ML-r²SCAN predicts that Si and Nb on each other's sites in Nb6Si5 [Amm2] (charge: 0) has an energy to exchange two nearby atoms of 3.71 eV. ML-r2SCAN+rVV10 with HSE06 band edges gives Mg on Na's site in Na2GaAlTe4 [Cc] (in the growth that favours it most) (remark: further charges may be stable) a formation energy with Fermi level in mid gap of 0.65 eV. ML-r2SCAN+rVV10 with HSE06 band edges predicts that Fm-3m KCl(100) on P4/nmm NdSF(001) (remark: 4f levels left out) has a valence offset (film less substrate) of -1.58 eV. ML-r²SCAN gives a crystalline Cd3AlN4 gate electrode on HfSiO4 (remark: a learned potential made the glass) a unrelaxed work of separation of 1.50 J/m². ML-r2SCAN+rVV10 predicts that the Pt(111)/Ag2F(10-10) interface (remark: this method failed a lab check) has a work of separation of 1.92 J/m². ML-r2SCAN+rVV10 predicts that Sr29Ge11Pt3Au6N6 [Pmc21] has a predicted band gap of 0.00 eV. ML-r²SCAN gives zinc dissolved at low concentration in Ni a heat of solution from its element of -0.38 eV. ML-r²SCAN gives YPb3/InGaP2(001) an interface energy of -0.16 J/m².